Machine-learning estimates, not calculations

| Compound | Symmetry | Case | Method | Remark | Result |
|---|---|---|---|---|---|
| wurtzite GaN | P63mc | interstitial N beside an extra, interstitial Be atom | ML-HSE06 | - | pair binding energy at total charge +1 2.66 eV |
| wurtzite BeO | P63mc | Cu_Be-Mo_Be pair | surrogate HSE06 | - | neutral complex dissociation energy 2.74 eV |
| rutile SnO2 | - | substitutional aluminum on the tin sublattice next to rhenium on the tin site | ML-predicted HSE06 | - | complex binding energy, Al_Sn(-1) + Re_Sn(+2) → Al_Sn–Re_Sn(+1) 1.01 eV |
| bixbyite In2O3 | Ia-3 | S on O's site next to Ti on In's site | estimated HSE06 | shallow levels aren't counted | transition level above valence band (+5/+3) 0.67 eV |
| 4H-SiC | P6$_{3}$mc | Al substitutional on C complexed with a vanadium substitutional on Si | ML-estimated HSE06 hybrid DFT | - | binding energy (positive if they attract) (Al_C(+1) + vanadium_Si(+1) → Al_C–vanadium_Si(+2)) 0.79 eV |
| diamond | - | Al on C's site next to interstitial Cr | ML-HSE06 | shallow levels aren't counted | ε(0/-1) referenced to the valence band edge 4.77 eV |
| ZrO2 | - | +3 state of interstitial I atoms, monoclinic | surrogate HSE06 | - | energy barrier for diffusion (excluding formation) 2.26 eV |
| wurtzite ZnO | P63mc | K_Zn-H_i pair | ML-HSE06 | - | binding energy for K_Zn(-1) + H_i(+1) → K_Zn–H_i(0) 1.05 eV |
| rutile GeO2 | - | nearest-neighbor pair of interstitial oxygen and an extra, interstitial manganese atom | ML-estimated HSE06 | - | association energy for Mn_i(+3) + O_i(+1) → Mn_i–O_i(+4) 0.12 eV |
| Ga2O3 | - | Sr_Ga–V_Ga pair, q = -4, β-phase | ML-predicted HSE06 | - | migration barrier 2.34 eV |
| bulk 2H-MoS2 | - | B on Mo's site next to N on S's site | ML-predicted HSE06 | shallow levels aren't counted | ε(-2/-3) referenced to the valence band edge 1.2 eV |
| zinc-blende InP | - | Ag_In substitution next to As replacing an In atom | ML-predicted HSE06 | - | neutral complex dissociation energy 1.98 eV |
| zinc-blende CdTe | - | substitutional C on the Te site directly beside Zr on the Cd sublattice | ML-estimated HSE06 | - | complex binding energy, C_Te(-2) + Zr_Cd(+2) → C_Te–Zr_Cd(0) 1.47 eV |
| Rh | Fm-3m | N_Rh–V_Rh pair, fcc | ML-estimated r2SCAN | - | migration barrier 1.33 eV |
| beta-Si3N4 | - | interstitial C next to interstitial H | ML-predicted HSE06 | - | binding energy for C_i(-1) + H_i(+1) → C_i–H_i(0) 2.83 eV |
| hexagonal La2O3 | - | single Se atom replacing O immediately neighbouring an interstitial Be atom | surrogate HSE06 | - | neutral binding energy 0.36 eV |
| germanium | - | Cd on Ge moving with a neighbouring V_Ge with charge 0 | ML-estimated r2SCAN | - | kinetic barrier to long-range diffusion 1.2 eV |
| tetragonal SrTiO3 | - | In_Ti substitutional defect and Te at a site normally held by O on neighbouring sites | surrogate HSE06 | shallow levels aren't counted | +5/+3 level relative to the VBM 0.81 eV |
| HfSiO4 | I41/amd | Cd on Si's site next to Mg on Si's site | surrogate HSE06 | - | binding energy of the -4 complex -1.43 eV |
| HfO2 | Pca21 | complex of lutetium substituting for hafnium and an iron interstitial | surrogate HSE06 | - | complex binding energy for total charge -1 0.16 eV |
| zinc-blende GaP | - | diffusing Sn interstitials with charge 0 | ML-predicted HSE06 | - | energy barrier for diffusion (excluding formation) 0.82 eV |
| bulk 2H-WSe2 | - | Te_Se-Na_i complex | ML-HSE06 | - | binding energy of the +1 complex -0.05 eV |
| rhombohedral YOF | - | Sr_Y-V_Y pair with charge -4 | surrogate HSE06 | - | migration energy 2.79 eV |
| diamond cubic Si | Fd-3m | interstitial H next to interstitial Li | ML-estimated HSE06 | shallow levels aren't counted | ε(+2/0) referenced to the valence band edge 0.09 eV |
| GaSb | F-43m | Br migration by the interstitial mechanism, zinc-blende, charge -1 | ML-predicted HSE06 | - | migration barrier 1.03 eV |
| Hf0.5Zr0.5O2 in hafnia's polar orthorhombic form, with Hf and Zr in alternate (001) planes | - | I on O's site next to Sc on Hf's site | surrogate HSE06 | - | stabilization energy of the pair in I_O(+3) + Sc_Hf(-1) → I_O–Sc_Hf(+2) 1.25 eV |
| SiGe, ordered as zinc blende (the real alloy is random) | - | nearest-neighbour configuration of a single F atom replacing Ge and the Ag-on-Ge substitution | ML-estimated HSE06 | shallow levels aren't counted | +2/+1 charge-state transition energy above the VBM 0.16 eV |
| cubic BN | - | one Be atom in place of a host B atom and Fe at an interstitial site on neighbouring sites | ML-HSE06 | - | equilibrium binding energy at mid-gap 1.23 eV |
| alpha-SnO | - | nearest-neighbor pair of a P atom occupying a Sn site and In in place of one Sn atom | estimated HSE06 | - | binding energy, neutral complex from neutral partners 0.95 eV |
| zinc-blende GaAs | - | S on As's site next to Y on Ga's site | ML-HSE06 | - | binding energy of the neutral pair 0.33 eV |
| bixbyite Sc2O3 | - | Sb interstitial carrying total charge +5 | surrogate r2SCAN | - | migration enthalpy 2.41 eV |
| InGaZnO4 | P2/m | 1NN complex of the Na-on-In substitution with Y at a site normally held by Ga, an ordered alloy | ML-predicted HSE06 | shallow levels aren't counted | E(0/-1) − E_VBM 0.68 eV |